Estimates from a network trained on simulations for materials that may not exist (not first-principles results)

Task: estimate the ML-r2SCAN+rVV10 with HSE06 band edges result for La2Si2O7(011)/MgV2O6(001).
Answer: valence offset (film less substrate) 0.34 eV

Task: estimate the ML model of the study of a defect (r2SCAN+rVV10, against HSE06's band edges) result for Au on Ga's site in Ga4Sb3As [I-42m] (remark: further charges may be stable).
Answer: defect's formation energy in mid-gap, under the growth that favours it 1.32 eV

Task: estimate the ML-r2SCAN meta-GGA result for CeHo3S6 [P21/m].
Answer: shear modulus 38.0 GPa

Task: estimate the ML-r2SCAN+U result for MnO5Se2 [Pbcn].
Answer: mean linear thermal expansion at 300 K 9.8 ppm/K

Q: What does ML-r2SCAN meta-GGA give for Bi8ZrSi7O28 [P1]?
A: The shear modulus is 41.6 GPa.

Q: What does ML-r2SCAN+U give for KMg2MnO5 [Pbam]?
A: The predicted band gap is 1.58 eV.

Q: What does ML-r2SCAN meta-GGA give for Sn in Ru at 750 K?
A: The free energy of segregation to grain boundaries is -0.69 eV.

Q: What does ML-r2SCAN+rVV10 with HSE06 band edges give for 1L TiS3 on a NbS2 electrode (remark: this method failed a lab check)?
A: The electron barrier is 0.96 eV.

Task: estimate the ML-r2SCAN meta-GGA result for Sc2Ni3Pd3 [Pmmm].
Answer: shear modulus 70 GPa

Q: What does ML-r2SCAN meta-GGA give for the (2-1-12) facet of Mg2Zr7 [P-31m]?
A: The work function is 3.59 eV.

Q: What does ML-r2SCAN+rVV10 give for the (100) surface of Ba2SrRhO6 [Fm-3m] (from the bulk band edges)?
A: The ionization potential is 4.32 eV.

Q: What does ML-r2SCAN meta-GGA give for Y3WN5 [C2/m]?
A: The electron effective mass is 1.05 m_e.

Q: What does ML-r2SCAN+rVV10 give for the (001) facet of HfInTe3 [C2/m]?
A: The work function is 4.77 eV.

Task: estimate the ML-r2SCAN meta-GGA result for O8Sr6Zr [Fm-3m].
Answer: mean lattice thermal conductivity with one isotope of each element at 300 K by the Boltzmann equation in r2SCAN 4.7 W/(m K)

Q: What does ML-r2SCAN with HSE06 band edges give for N on C's site in GaSi2C4P [I-42m] (in the growth that favours it most) (remark: further charges may be stable)?
A: The formation energy with Fermi level in mid gap is 0.28 eV.

Task: estimate the ML-r2SCAN meta-GGA result for Fr3RbS32Y20 [P21].
Answer: hole mass 2.96 m_e

Q: What does ML-r2SCAN meta-GGA give for Cu10GaLa2Pt5Si3 [P212121]?
A: The bulk modulus is 151 GPa.

Task: estimate the ML-r2SCAN meta-GGA result for a neutral Te vacancy in RbAgHfTe3 [Fmmm] (Te-rich).
Answer: formation energy 2.01 eV

Task: estimate the ML-r2SCAN meta-GGA result for amorphous S37Mg36Ta27 oxide (remark: a learned potential made the glass).
Answer: predicted gap with tail states 3.81 eV

Q: What does ML-HSE06 hybrid DFT give for Ca5K2Te12Y4 [R-3m]?
A: The predicted band gap is 1.72 eV.

Task: estimate the ML-r2SCAN meta-GGA result for amorphous Si89Sr11 oxynitride with 22% N (remark: a learned potential made the glass).
Answer: formation energy -2.48 eV/atom

Q: What does ML-r2SCAN meta-GGA give for a Fe5Si3/Si(110) Schottky junction?
A: The interface energy is 1.78 J/m².

Task: estimate the ML-r2SCAN+rVV10 result for PbTe23S12O84 [P1].
Answer: bulk modulus 38.5 GPa

Task: estimate the ML-r2SCAN+rVV10 result for K6Sr3Ca4PBr17 [P-1].
Answer: predicted band gap 2.50 eV

Q: What does ML-r2SCAN meta-GGA give for AcAlS3 [Pnma] (remark: without LO-TO splitting)?
A: The highest zone-center phonon is 416 cm-1.

Task: estimate the ML-r2SCAN meta-GGA result for amorphous Al23Co58Ga10Zr9 (remark: a learned potential made the glass).
Answer: formation energy -0.16 eV/atom

Q: What does ML-r2SCAN meta-GGA give for Al3AuGa24Ni6 [P4/mmm]?
A: The formation energy is -0.17 eV/atom.

Task: estimate the ML model of a learned potential result for amorphous Al0.67Si0.25La0.08O1.625.
Answer: density 3.08 g/cm³

Task: estimate the ML-r2SCAN meta-GGA result for the (10-10) facet of Gd3In5O12 [P31m].
Answer: surface energy 1.20 J/m2

Q: What does ML-r2SCAN+rVV10 give for Pm-3m ThTe(110) on P4mm BaTiO3(100) (remark: this method failed a lab check)?
A: The work of separation is 2.33 J/m².

Task: estimate the ML-r2SCAN+rVV10 result for Sc(0001) on MoC(10−11) (tungsten carbide structure) (remark: this method failed a lab check).
Answer: work of separation 3.94 J/m²

Task: estimate the ML-HSE06, on the structure from r2SCAN+rVV10 result for RhPS [Pca21].
Answer: electronic permittivity in HSE06 13.7